Machine-learning estimates, not calculations

ML-HSE06 hybrid DFT predicts that an antimony dopant on a molybdenum site neighboring a titanium dopant on a molybdenum site in molybdenite (molybdenum disulphide) (space group P63/mmc) (remark: shallow levels aren't counted) has a (2−/3−) CTL above the VBM of 1.09 eV.
ML-HSE06 hybrid DFT predicts that a carbon dopant on a gallium site neighboring a hafnium dopant on a gallium site in wurtzite gallium(III) nitride (remark: shallow levels aren't counted) has a (+/0) CTL above the VBM of 3.02 eV.
surrogate HSE06 hybrid DFT gives an arsenic dopant on a hafnium site neighboring an oxygen vacancy in monoclinic hafnia (space group P21/c) (remark: shallow levels aren't counted) a (3−/4−) CTL above the VBM of 5.53 eV.
ML-estimated HSE06 hybrid DFT predicts that a nitrogen dopant on an oxygen site neighboring a titanium dopant on a zirconium site in ordered Hf0.5Zr0.5O2 (space group Pc) (modeled as an ordered alloy) (remark: shallow levels aren't counted) has a (−/2−) CTL above the VBM of 4.2 eV.
estimated HSE06 hybrid DFT predicts that a calcium dopant on an aluminum site neighboring a fluorine dopant on an oxygen site in alpha-aluminum oxide (space group R-3c) (remark: shallow levels aren't counted) has a (2+/+) CTL above the VBM of 0.27 eV.